At the ML-DFT-r2SCAN level, NiAg2Ge3C in P21/c shows an abs. cross section per particle volume (small sphere in water, 700–1350 nm) of 4.84 μm²/μm³.
At the ML-DFT-r2SCAN level, SrGdRuSi2 in I-4m2 shows an abs. cross section per particle volume (small sphere in water, 700–1350 nm) of 6.11 μm²/μm³.
According to ML-DFT-r2SCAN, Pd2Pt6Tl in C2/m has an abs. cross section per particle volume (small sphere in water, 700–1350 nm) of 2.77 μm²/μm³.
According to ML-DFT-r2SCAN, Mg5Mn4Cu in P4/mmm has an abs. cross section per particle volume (small sphere in water, 700–1350 nm) of 4.14 μm²/μm³.
At the ML-DFT-r2SCAN level, Co3NiAu4 in I4/mmm shows an abs. cross section per particle volume (small sphere in water, 700–1350 nm) of 3.80 μm²/μm³.
At the ML-DFT-r2SCAN level, CrRh2Ir in P4/mmm shows an abs. cross section per particle volume (small sphere in water, 700–1350 nm) of 2.80 μm²/μm³.
At the ML-DFT-r2SCAN level, Bi8Te2Ir5PtSe12 in Pmmm shows an abs. cross section per particle volume (small sphere in water, 700–1350 nm) of 3.27 μm²/μm³.
According to ML-r2SCAN+rVV10, Li3Ga12AgHg4Sb16 in I-42m has an abs. cross section per particle volume (small sphere in water, 700–1350 nm) of 2.40 μm²/μm³.
According to ML-DFT-r2SCAN, Au5CuGe6 in Immm has an abs. cross section per particle volume (small sphere in water, 700–1350 nm) of 2.40 μm²/μm³.
According to ML-DFT-r2SCAN, TbIr3Cu2 in P6/mmm has an abs. cross section per particle volume (small sphere in water, 700–1350 nm) of 3.10 μm²/μm³.
At the ML-DFT-r2SCAN level, Sc4PtVO in Cmcm shows an abs. cross section per particle volume (small sphere in water, 700–1350 nm) of 5.52 μm²/μm³.
At the ML-DFT-r2SCAN level, Sc2V2C3 in C2/m shows an abs. cross section per particle volume (small sphere in water, 700–1350 nm) of 6.57 μm²/μm³.